Machine-learning estimates, not calculations

theta-Al2O3, 1NN complex of Si substituting for Al with La substituting for Al by ML-predicted HSE06 -> stabilization energy of the pair in La_Al(0) + Si_Al(-1) → La_Al–Si_Al(-1) 0.6 eV
wurtzite GaN in P63mc, F_N-Ti_Ga pair by estimated HSE06 -> complex binding energy for total charge 0 0.62 eV
diamond, B on C's site next to Na on C's site by ML-predicted HSE06 -> binding energy (positive if they attract) (between neutral defects) 3.66 eV
InGaZnO4 in P2/m, Sr on In's site next to interstitial Na, an ordered alloy by surrogate HSE06 -> binding energy with the Fermi level at mid-gap 0.46 eV
wurtzite AlN, interstitial Mn next to interstitial Ni by ML-HSE06 (remark: shallow levels aren't counted) -> +3/+2 thermodynamic level (from VBM) 1.31 eV
cubic BN, Hf_B substitutional defect immediately neighbouring a vacant B site by estimated HSE06 -> binding energy (attraction positive) for Hf_B(+1) + v_B(-3) → Hf_B–v_B(-2) 3.67 eV
4H-SiC, 1NN complex of In on the C sublattice with the Se_Si substitutional defect by surrogate HSE06 (remark: shallow levels aren't counted) -> ε(0/-1) above the valence band maximum 2.66 eV
bulk 2H-MoS2, Cl_S substitutional defect as a nearest neighbour of the W_Mo substitutional defect by surrogate HSE06 (remark: shallow levels aren't counted) -> (+1/0) level measured from the valence band maximum 0.82 eV
β-Ga2O3, Zn on Ga's site next to interstitial K by ML-estimated HSE06 -> binding energy (positive if they attract) (Zn_Ga(+1) + K_i(+1) → Zn_Ga–K_i(+2)) 0.03 eV
zinc-blende SiGe in F-43m, vanadium (V, which isn't a vacancy) on Ge's site next to interstitial O, an ordered alloy by estimated HSE06 -> binding energy (positive if they attract) (vanadium_Ge(-1) + O_i(0) → vanadium_Ge–O_i(-1)) 0.6 eV
diamond cubic Si in Fd-3m, interstitial Na paired with N at an interstitial site at nearest-neighbour distance by ML-predicted HSE06 (remark: shallow levels aren't counted) -> +2/+1 ionization level above the VBM 0.06 eV
CdTe in F-43m, vacancy-mediated W diffusion, zinc-blende, on Cd's site, paired with a vacancy of Cd, charge +2 by ML-predicted HSE06 -> kinetic barrier to long-range diffusion 1.82 eV
cubic ZnSe, 1NN complex of In at a site normally held by Zn with the Ta-on-Zn substitution by surrogate HSE06 (remark: shallow levels aren't counted) -> +2/+1 level below the conduction band minimum 0.53 eV
tetragonal SrTiO3 in I4/mcm, complex of one Fe atom in place of a host Ti atom and substitutional Ba on the Ti site at nearest-neighbour separation by ML-predicted HSE06 (remark: shallow levels aren't counted) -> charge transition level (-2/-3) below the conduction band minimum 1.82 eV
Ge, Fe on Ge moving with a neighbouring V_Ge with charge 0, diamond-cubic by ML-predicted r2SCAN -> migration energy 0.94 eV
zinc-blende BAs, Cr_i carrying total charge +1 by ML-estimated r2SCAN -> migration enthalpy 2.04 eV
rutile SnO2, Ti_Sn-Zn_Sn pair by surrogate HSE06 -> binding energy for all-neutral constituents 0.73 eV
In2O3, Al_i in charge state +1, bixbyite by surrogate r2SCAN -> long-range migration barrier 1.38 eV
zinc-blende GaAs, Re-on-Ga substitution directly beside interstitial Li by estimated HSE06 (remark: shallow levels aren't counted) -> thermodynamic +2/+1 level above the valence band 0.28 eV
wurtzite ZnO, diffusing C interstitials [0] by ML-predicted r2SCAN -> rate-limiting migration barrier 1.51 eV
β-Si3N4, calcium substituting for silicon next to niobium replacing a silicon atom by estimated HSE06 -> energy lowering upon pairing, Ca_Si(-2) + Nb_Si(-1) → Ca_Si–Nb_Si(-3) -0.69 eV
Si2N2O in Cmc21, +1 state of interstitial F atoms, orthorhombic by surrogate r2SCAN -> rate-limiting migration barrier 1.38 eV
GeO2 in P3121, Nb migration by the interstitial mechanism, α-quartz, charge +3 by ML-predicted r2SCAN -> migration barrier 1.61 eV
Hf0.5Zr0.5O2 in hafnia's polar orthorhombic form, with Hf and Zr in alternate (001) planes, complex of Lu substituting for Hf and a N_O substitution by ML-predicted HSE06 -> binding energy for Lu_Hf(-1) + N_O(+5) → Lu_Hf–N_O(+4) 1 eV